Q: What does ML-HSE06 give for a substitutional Li impurity at the Sr site (LiSr) in Sr5As2S2 (space group Pmc2_1) (remark: further charges may be stable)?
A: The donor level (+/0) above Ev is 0.1 eV.

Task: estimate the ML model of a learned potential result for melt-quenched amorphous 29Y2O3-50.3SiO2-20.6MgO (mol%).
Answer: mass per unit volume 3.9 g cm⁻³

Q: What does ML-r²SCAN give for LaIrSbO6 (space group C2/m) (calculated at 300 K)?
A: The isotopically pure lattice thermal conductivity is 7 W m⁻¹ K⁻¹.

Q: What does ML-r²SCAN give for K6Sr3Nb2Sb4O21 (space group Pm)?
A: The ε_inf is 3.8.

Task: estimate the ML model of a dielectric-dependent hybrid+SOC result for the interface of β-(Al0.75Ga0.25)2O3 with β-(Al0.375Ga0.625)2O3, coherently strained to (010)-oriented β-Ga2O3 (remark: this method failed a lab check).
Answer: valence band offset of β-Al1.5Ga0.5O3 with respect to β-Al0.75Ga1.25O3 -0.1 eV

Q: What does ML-r2SCAN+rVV10 give for the Mg (0001)/single-layer WSSe (Se side down) junction?
A: The ideal work of separation (unrelaxed) is 0.4 J/m2.

Q: What does an ML model of a dielectric-dependent hybrid+SOC give for the interface of Sr0.5Pb0.5TiO3 with SrHf0.75Sn0.25O3, coherently strained to (001)-oriented SrTiO3 (remark: this method failed a lab check)?
A: The valence band offset of Sr0.5Pb0.5TiO3 with respect to SrHf0.75Sn0.25O3 is 1.7 eV.

Q: What does ML-r2SCAN+rVV10 give for melt-quenched amorphous Ge0.75La0.18Si0.07O0.896N0.676 (remark: a learned potential made the glass)?
A: The density (d) is 5.0 g cm⁻³.

Q: What does ML-r2SCAN, quasi-harmonic to first order give for BSb2N (space group P3_1)?
A: The mean linear thermal expansion coefficient at 300 K from r2SCAN is 9 ppm/°C.

Task: estimate the ML-r²SCAN result for the scandium(III) nitride (0001) surface (space group P6_3/mmc).
Answer: surface energy σ 1.3 J/m2

Task: estimate the ML-r²SCAN result for Ba3Pt4Cu4 (space group P21/m).
Answer: free-carrier plasma frequency 2.4 eV

Task: estimate the ML-r2SCAN+rVV10 result for Mo2Te3S (space group P6_3/mmc).
Answer: B0 42 GPa

Q: What does ML-r²SCAN give for Ca3PtGa10O20 (space group P-1)?
A: The me* is 0.5 m_0.

Q: What does ML-r2SCAN+rVV10 give for the interface between Ce (001) and Mo-terminated MoC (0001) (remark: this method failed a lab check)?
A: The work of separation is 3.3 J/m2.

Q: What does ML-r2SCAN+rVV10 with HSE06 band edges give for the tetragonal Rb2CaH4 (001)/hexagonal AlN (11-20) interface, lattice match 3?
A: The valence band offset of Rb2CaH4 with respect to AlN is -1.1 eV.

Task: estimate the ML-r²SCAN result for Ba3Ca3CeO8 (space group Imm2).
Answer: direction-averaged phonon thermal conductivity of the isotopically pure crystal at 300 K from the Boltzmann transport equation with r2SCAN 2.3 W m⁻¹ K⁻¹

Task: estimate the ML-r²SCAN result for Be on amorphous ZrO2 with 4.5 O/nm² between them (remark: a learned potential made the glass).
Answer: work of separation W_sep without relaxation 3.5 J/m2

Q: What does ML-r2SCAN+rVV10 give for melt-quenched amorphous Se8Sn79S13 (remark: a learned potential made the glass)?
A: The density (d) is 5.6 g cm⁻³.

Task: estimate the ML-r2SCAN with HSE06 band edges result for TiAl2 on top of AlSb (001) (remark: this method failed a lab check).
Answer: electron barrier height 0.9 eV

Q: What does ML-PBEsol give for Li6B4O9 (space group Pnnm)?
A: The ε_inf is 2.6.

Task: estimate the ML-HSE06+SOC result for InAs0.9375Sb0.0625/InAs0.6875P0.3125 on AlAs0.4375Sb0.5625(001) (remark: this method failed a lab check).
Answer: valence band offset of InAs0.9375Sb0.0625 with respect to InAs0.6875P0.3125 0.3 eV

Q: What does ML-r2SCAN+U+rVV10 give for ZnMn2O6 (space group Cmce)?
A: The predicted bandgap energy is 0.7 eV.

Q: What does ML-r²SCAN give for CrAuAl2 (space group Pmmn)?
A: The ΔEf is -0.3 eV per atom.

Task: estimate the ML-r²SCAN result for a neutral Ta vacancy (VTa) in Ta29AsN50 (space group Amm2) (under tantalum-rich conditions).
Answer: defect formation enthalpy ΔHf 8.0 eV

Task: estimate the ML-r²SCAN result for LuSi on top of β-Ga2O3 (001).
Answer: interfacial energy γ -3.7 J/m2

Q: What does ML-r2SCAN, with HSE06's ε∞ give for Sr2V3O8 (space group C2/m)?
A: The static εr is 24.

Task: estimate the ML-r2SCAN+U result for GaTi3Sn2(PO4)6 (space group R3).
Answer: B0 64 GPa

Q: What does ML-HSE06 give for Ba8Bi4H2O (space group I4/mmm)?
A: The ΔEf is -1.3 eV per atom.

Q: What does ML-r²SCAN give for the Ba3Bi2Ga2Sc2O5 (105) surface (space group I4/mmm)?
A: The surface energy σ is 0.6 J/m2.

Q: What does ML-r²SCAN give for a neutral Lu vacancy (VLu) in LuGa3O6 (space group Aea2) (under lutetium-rich conditions)?
A: The defect formation enthalpy ΔHf is 14.5 eV.

Task: estimate the ML model of the study of adsorption in HSE06+D4 (starting from r2SCAN+rVV10's structures) result for the La8PtSe4S3 (01-18) surface (space group R-3m).
Answer: HSE06-D4 Ead of H -0.6 eV

Q: What does ML-r²SCAN give for melt-quenched amorphous 52.5La2O3-16.9Y2O3-30.5SiO2 (mol%) (remark: a learned potential made the glass)?
A: The ΔE_form is -3.5 eV per atom.